Cu (Fm-3m), dilute Mn solute
functional: ML-DFT (r2SCAN)
enthalpy of dissolution of the solute from its elemental form: 0.2 eV

ZnHfOx glass (Zn:Hf = 87:13)
functional: ML-r2SCAN+rVV10
remark: a learned potential made the glass
density: 6.3 g/cm3

AsH4C10S6N (Ima2)
functional: ML-r2SCAN+rVV10
B_0: 12 GPa

MoNi4 on Si(001), with segregated Cl
functional: ML-DFT (r2SCAN)
interfacial energy: -0.5 J m-2

monoclinic Ag₅GeIr₂ScY₂ (C2/c)
functional: ML-DFT (r2SCAN)
shear modulus G: 35 GPa

cubic ordered GaSb₀.₁₂₅As₀.₈₇₅ (F4̄3m), interstitial As
functional: ML-hybrid DFT (HSE06)
remark: further charges may be stable
E(0/-) - E_VBM: 0.7 eV

amorphous Ga₀.₇Ba₀.₃O₁.₃₅ in contact with InP
functional: ML-r2SCAN with hybrid band edges
remark: a learned potential made the glass; this method failed a lab check
CBO (insulator minus the semiconductor): 1.4 eV

Ge–Si–Te glass (21 at.% Ge, 10 at.% Si and 69 at.% Te)
functional: ML-r2SCAN+rVV10
remark: a learned potential made the glass
Young's modulus (Y): 20 GPa

tetragonal O₅S₂Sm₂Ti₂ (I4/mmm), substitutional Cr impurity at the Ti site
functional: ML-hybrid DFT (HSE06)
remark: further charges may be stable; 4f levels left out
E(0/-) - E_VBM: 0.6 eV

tetragonal ZnGa₂Te₄(100) contacted by cubic LaMg₂(111)
functional: ML-r2SCAN+rVV10 with HSE06 band edges
remark: this method failed a lab check
barrier height Φ_Bn: 0.7 eV

Sb–Te–Se glass (35 at.% Sb, 24 at.% Te and 41 at.% Se)
functional: ML-r2SCAN with HSE06's shift
remark: a learned potential made the glass; this method failed a lab check
estimated Tauc gap: 1.0 eV

tetragonal Ni₂PtSi (P4/mbm)
functional: ML-DFT (r2SCAN)
E_form: -0.5 eV atom⁻¹

amorphous SiO₂/HfO₂ with a mixed-oxide dipole layer (75% Al, 25% Sm)
functional: ML-DFT (r2SCAN)
remark: a learned potential made the glass; this method failed a lab check; the HfO2 is largely crystalline
ΔVt: -0.08 V

Si0.75Ge0.25/Si0.125Ge0.875 on Si0.25Ge0.75(001)
functional: ML-HSE06+SOC
remark: this method failed a lab check
conduction band offset (second layer relative to the first layer): 0.6 eV

tetragonal MoO₂(100) covered by η′-Cu₆Sn₅(110)
functional: ML-r2SCAN+rVV10
remark: this method failed a lab check
separation work: 1.0 J m-2

orthorhombic CaMgS₄Si (Pnma)
functional: ML-hybrid DFT (HSE06)
estimated electronic band gap: 4.1 eV

Y6HfZr3Sc2O20 (P-6)
functional: ML-DFT (r2SCAN)
estimated electronic band gap: 3.4 eV

tetragonal Cu₂ZnSiTe₄(001) contacted by TiSi₂(010) (Fddd)
functional: ML-r2SCAN+rVV10 with HSE06 band edges
remark: this method failed a lab check
barrier height Φ_Bn: 0.4 eV

monoclinic AlBe₂N₃O₅Si₃ (Pm)
functional: ML-DFT (r2SCAN)
effective hole mass: 2.2 m₀

orthorhombic AsMg₄Te₃ (Cmmm)
functional: ML-PBEsol+SOC
ρ(300 K): 55 μΩ cm

ZrO₂(001) (baddeleyite structure)/Os(0001) interface
functional: ML-r2SCAN+rVV10
remark: this method failed a lab check
ideal work of separation (W_sep): 1.7 J m-2

orthorhombic Sc₃Te₄ (Cmmm)
functional: ML-DFT (PBEsol)
ρ(300 K): 30 μΩ cm

amorphous Ni76Co8B16
functional: ML-DFT (r2SCAN)
remark: a learned potential made the glass; the modulus is about 15% above a fully relaxed glass's
Young's modulus (Y): 131 GPa

monoclinic gold(III) phosphate (C2/c), (101̄) surface, from the bulk band edges
functional: ML-hybrid DFT (HSE06)
ionisation energy: 9.0 eV